Surrogate-model predictions

Within ML-HSE, a beryllium–carbon defect pair (Be$_\text{i}$–C$_\text{i}$) in Si (remark: shallow levels aren't counted) is found to have a (1+/0) defect level above the top of the valence band of 0.56 eV.